Q: What does ML-r2SCAN give for a ScZr/amorphous HfO₂ gate stack (remark: a learned potential made the glass; this method failed a lab check)?
A: The effective work function (EWF) is 3.39 eV.

Task: estimate the ML-r2SCAN result for a Ta₃Pd/amorphous HfO₂ gate stack (remark: a learned potential made the glass; this method failed a lab check).
Answer: effective work function (EWF) 3.82 eV

Q: What does ML-r2SCAN give for a CdPt/amorphous ZrO₂ gate stack (remark: a learned potential made the glass; this method failed a lab check)?
A: The effective work function (EWF) is 4.28 eV.

Q: What does ML-r2SCAN give for a crystalline NiAu/amorphous HfO₂ gate stack, with 4.5 interfacial O atoms per nm² (remark: a learned potential made the glass; this method failed a lab check)?
A: The effective work function (EWF) is 5.74 eV.

Q: What does ML-r2SCAN give for a Ba₃Tc/amorphous HfSiO₄ gate stack (remark: a learned potential made the glass; this method failed a lab check)?
A: The effective work function (EWF) is 3.60 eV.

Task: estimate the ML-r2SCAN result for a crystalline NiW/amorphous SiO₂ gate stack (remark: a learned potential made the glass; this method failed a lab check).
Answer: effective work function (EWF) 4.36 eV

Task: estimate the ML-r2SCAN result for an Ir₃Hf/amorphous HfSiO₄ gate stack, with 2 interfacial O atoms per nm² (remark: a learned potential made the glass; this method failed a lab check).
Answer: effective work function (EWF) 4.84 eV

Q: What does ML-r2SCAN give for a crystalline NiMoC₂/amorphous Al₂O₃ gate stack (remark: a learned potential made the glass; this method failed a lab check)?
A: The effective work function (EWF) is 4.38 eV.

Q: What does ML-r2SCAN give for crystalline Ir3TiN4 on amorphous HfO2 (remark: a learned potential made the glass; this method failed a lab check)?
A: The effective work function (EWF) is 4.50 eV.

Task: estimate the ML-r2SCAN result for a largely disordered PbMg/amorphous ZrO₂ gate stack, with 4.5 interfacial O atoms per nm² (remark: a learned potential made the glass; this method failed a lab check).
Answer: effective work function (EWF) 3.85 eV

Q: What does ML-r2SCAN give for a crystalline NbRh/amorphous HfO₂ gate stack (remark: a learned potential made the glass; this method failed a lab check)?
A: The effective work function (EWF) is 4.07 eV.

Q: What does ML-r2SCAN give for a Mo₃Ca/amorphous ZrO₂ gate stack (remark: a learned potential made the glass; this method failed a lab check)?
A: The effective work function (EWF) is 3.55 eV.

Task: estimate the ML-r2SCAN result for a crystalline Ti/amorphous HfSiO₄ gate stack (remark: a learned potential made the glass; this method failed a lab check).
Answer: effective work function (EWF) 3.92 eV

Task: estimate the ML-r2SCAN result for a crystalline Zr₃MoC₄/amorphous Al₂O₃ gate stack (remark: a learned potential made the glass; this method failed a lab check).
Answer: effective work function (EWF) 3.91 eV

Task: estimate the ML-r2SCAN result for a crystalline Au₃Ta/amorphous Al₂O₃ gate stack (remark: a learned potential made the glass; this method failed a lab check).
Answer: effective work function (EWF) 4.64 eV

Q: What does ML-r2SCAN give for a crystalline PbNb/amorphous ZrO₂ gate stack, with 7 interfacial O atoms per nm² (remark: a learned potential made the glass; this method failed a lab check)?
A: The effective work function (EWF) is 4.27 eV.

Q: What does ML-r2SCAN give for Fe3Ta on amorphous Al2O3 (remark: a learned potential made the glass; this method failed a lab check)?
A: The effective work function (EWF) is 4.11 eV.

Q: What does ML-r2SCAN give for FeHf on amorphous ZrO2 (remark: a learned potential made the glass; this method failed a lab check)?
A: The effective work function (EWF) is 3.75 eV.

Task: estimate the ML-r2SCAN result for a CoGa/amorphous HfO₂ gate stack (remark: a learned potential made the glass; this method failed a lab check).
Answer: effective work function (EWF) 3.96 eV

Task: estimate the ML-r2SCAN result for a TaZr/amorphous HfO₂ gate stack, with 4.5 interfacial O atoms per nm² (remark: a learned potential made the glass; this method failed a lab check).
Answer: effective work function (EWF) 3.61 eV

Q: What does ML-r2SCAN give for a TiPt/amorphous SiO₂ gate stack (remark: a learned potential made the glass; this method failed a lab check)?
A: The effective work function (EWF) is 4.01 eV.

Q: What does ML-r2SCAN give for crystalline MgN on amorphous Al2O3 (remark: a learned potential made the glass; this method failed a lab check)?
A: The effective work function (EWF) is 3.55 eV.

Q: What does ML-r2SCAN give for crystalline Mo3NbN4 on amorphous ZrO2 (remark: a learned potential made the glass; this method failed a lab check)?
A: The effective work function (EWF) is 3.78 eV.

Task: estimate the ML-r2SCAN result for a crystalline Zr₃MoC₄/amorphous SiO₂ gate stack (remark: a learned potential made the glass; this method failed a lab check).
Answer: effective work function (EWF) 3.86 eV

Q: What does ML-r2SCAN give for a Sc₃Mo/amorphous ZrO₂ gate stack (remark: a learned potential made the glass; this method failed a lab check)?
A: The effective work function (EWF) is 3.58 eV.

Task: estimate the ML-r2SCAN result for crystalline Ta3Zn on amorphous ZrO2 with 7 O/nm² between them (remark: a learned potential made the glass; this method failed a lab check).
Answer: effective work function (EWF) 3.84 eV

Task: estimate the ML-r2SCAN result for a HfTl/amorphous Al₂O₃ gate stack, with 2 interfacial O atoms per nm² (remark: a learned potential made the glass; this method failed a lab check).
Answer: effective work function (EWF) 3.92 eV

Task: estimate the ML-r2SCAN result for a Ca₃Ir/amorphous SiO₂ gate stack (remark: a learned potential made the glass; this method failed a lab check).
Answer: effective work function (EWF) 2.98 eV

Q: What does ML-r2SCAN give for a Pt₃Fe/amorphous HfO₂ gate stack (remark: a learned potential made the glass; this method failed a lab check)?
A: The effective work function (EWF) is 4.95 eV.

Q: What does ML-r2SCAN give for SbTa on amorphous Al2O3 with 7 O/nm² between them (remark: a learned potential made the glass; this method failed a lab check)?
A: The effective work function (EWF) is 5.08 eV.

Q: What does ML-r2SCAN give for ScV on amorphous HfO2 (remark: a learned potential made the glass; this method failed a lab check)?
A: The effective work function (EWF) is 3.35 eV.

Q: What does ML-r2SCAN give for a Sr₃Ca/amorphous Al₂O₃ gate stack, with 2 interfacial O atoms per nm² (remark: a learned potential made the glass; this method failed a lab check)?
A: The effective work function (EWF) is 3.20 eV.